According to ML-r2SCAN with HSE06 band edges, VPd3 on InAlP2(001) (remark: this method failed a lab check) has a ΦBn of 1.15 eV.
At the ML-r²SCAN level, glassy MgAlSiOx (Mg:Al:Si = 44:32:24) (remark: a learned potential made the glass) shows a ΔEf of -2.98 eV atom⁻¹.
At the ML-r²SCAN level, CaPt2O3 [I4_1/amd, No. 141] (at 300 K) shows an isotopically pure lattice thermal conductivity of 9.1 W/m·K.
At the ML-r²SCAN level, ThPtAl3 [I4mm, No. 107] shows a G-modulus of 60 GPa.
According to ML-r²SCAN, Sr2Ca13 [P-1, No. 2] has a bulk modulus B of 16.4 GPa.
At the ML-r2SCAN+rVV10 level, C12H10CdN2O8 [P2/c] shows an electron effective mass m* of 6.1 m_e.
According to ML-r²SCAN, glassy AlLaBaOx (Al:La:Ba = 71:20:9) (remark: a learned potential made the glass) has a static relative permittivity of 12.1.
According to ML-r2SCAN+rVV10, amorphous Nb15Te85 (remark: a learned potential made the glass) has an elastic modulus (E) of 21.6 GPa.
According to ML-r2SCAN+rVV10, the (130) Na2GaAlS4 surface [I-4, No. 82] has a surface energy of 0.68 J/m2.
According to ML-r²SCAN, a-Co–Nb–Si (80 at.% Co, 12 at.% Nb and 8 at.% Si) (remark: a learned potential made the glass; the modulus is about 15% above a fully relaxed glass's) has an elastic modulus (E) of 163 GPa.
At the ML-HSE06+SOC level, Al0.375Ga0.625As0.6875P0.3125/In0.25Al0.75As0.1875Sb0.8125 on InAs(001) (remark: this method failed a lab check) shows a valence band step from In0.25Al0.75As0.1875Sb0.8125 to Al0.375Ga0.625As0.6875P0.3125 of -0.17 eV.
At the ML-r2SCAN+U level, Fe3BiW3O13 [F-43m, No. 216] (remark: without LO-TO splitting) shows an ω_max(Γ) of 889 cm^-1.
At the ML-HSE level, CaAuF5 [C2/c] shows a predicted bandgap energy of 4.15 eV.
According to ML-r²SCAN, the neutral N vacancy in Y2MoN3 [C2/c, No. 15] (N-rich) has a defect formation enthalpy ΔHf of 2.52 eV.
According to ML-r2SCAN+rVV10, Ca2AlGaSe5 [P212121] has a formation energy from the elements of -1.47 eV atom⁻¹.
According to ML-r2SCAN+rVV10, the (201) In2SiF8 surface [C2/m, No. 12] has a surface energy of 0.33 J/m2.